Neural-network predictions for materials that may not exist (not simulated directly)

When Ta on the Y site (Ta_Y) in TaYSr2O6 in P2_1/c is calculated with ML-HSE06 (remark: further charges may be stable), the donor level (+1/0) above Ev is 5.1 eV. We ran ML-r²SCAN+rVV10 on a film of Ni3C(01-12) on Ga7Te10(01-12) (remark: this method failed a lab check) and found that its work of separation W_sep is 2.3 J m-2.